Similarly, the ML-estimated bandgap of Ca2ZnH2O2 is 3.6 eV.

GaNaSe2 is characterized by a room-temperature ML-estimated bandgap of 3.08 eV.